Estimates, from a fitted model

For each compound: ML-estimated electron effective mass [m₀]; ML-estimated hardness [HV]; ML-estimated band gap energy [electron volts]; ML-estimated mean atomic volume [Å³]
Nb3N5 | 0.65 1900 1.40 10.71
GaP0.9Sb0.1 (F-43m) | 0.30 900 1.96 21.0
BiTeF | 0.23 150 0.70 25.6
BeAs2 | 0.46 685 1.22 19.03
HfCl3 | 1.4 180 1.61 27.3
TaI5 (P-1) | 1.1 90 1.33 38.6
CdSb2 | 0.15 190 0.58 31.0
Cd1.45Bi0.05In1.05Sn0.45O4 | 0.20 652 2.96 12.88
Pb0.6Sn0.4Se | 0.055 54 0.10 28.1
In0.11Ga0.89N | 0.19 1400 2.89 11.89
Ca2ZnAs2 (P-3m1) | 0.32 430 1.49 23.9
LaK3Cl6 | 11 57 6.43 32.2
TiAgAsS5 | 1.0 180 1.40 20.8
SbTeCl | 0.29 80 1.37 30.3
NdH2Br | 0.70 300 2.71 17.22
GeC (P63mc) | 0.36 2300 2.80 11.87
In6F7 | 0.43 190 2.03 19.50
Sr0.99La0.01SnO3 | 0.38 1000 4.34 13.13
ZnBa7Ge4 | 0.38 190 0.53 36.2
Fe2ZnSe4 | 1.5 200 0.52 21.3
InCs5Se4 | 0.40 74 2.83 41.1
Cd3Ca3Ge3TeC | 0.21 300 0.84 22.7
FeGaZn3O6 | 4.0 800 2.50 10.83